Sn0.46In0.24Zn0.15Ga0.15O1.66 glass was studied in ML-r²SCAN+rVV10 (remark: a learned potential made the glass), where its Young's modulus E equals 119 GPa. Within ML-r²SCAN+rVV10, Ta0.48Ti0.37Hf0.15O2.24 glass (remark: a learned potential made the glass) is found to have a Young's modulus E of 106 GPa. Within ML-r²SCAN+rVV10, Mg0.84Ti0.16O1.16 glass (remark: a learned potential made the glass) is found to have a Young's modulus E of 123 GPa. In0.42Te0.36As0.22 glass was studied in ML-r²SCAN+rVV10 (remark: a learned potential made the glass), where its Young's modulus E equals 34.1 GPa. Ge0.41Te0.23Sb0.22Se0.14 glass was studied in ML-r²SCAN+rVV10 (remark: a learned potential made the glass), where its Young's modulus E equals 32.9 GPa. amorphous Sn88N12 oxynitride with 25% N was studied in ML-r²SCAN+rVV10 (remark: a learned potential made the glass), where its Young's modulus E equals 114 GPa. Within ML-r²SCAN+rVV10, Y0.64Al0.36Ox glass (remark: a learned potential made the glass) is found to have a Young's modulus E of 117 GPa. H0.45Si0.35Cu0.2 glass (density 2.346 g/cm³) was studied in ML-r²SCAN+rVV10 (remark: a learned potential made the glass), where its Young's modulus E equals 106 GPa. Se0.81Si0.1Te0.09 glass was studied in ML-r²SCAN+rVV10 (remark: a learned potential made the glass), where its Young's modulus E equals 12.5 GPa. Within ML-r²SCAN+rVV10, S0.39As0.29Si0.17Ge0.15 glass (remark: a learned potential made the glass) is found to have a Young's modulus E of 23.7 GPa. amorphous Hf68Y24Al8 oxynitride with 41% N was studied in ML-r²SCAN+rVV10 (remark: a learned potential made the glass), where its Young's modulus E equals 145 GPa. Within ML-r²SCAN+rVV10, amorphous Si50Y22Mg21Hf7 oxide (remark: a learned potential made the glass) is found to have a Young's modulus E of 96 GPa.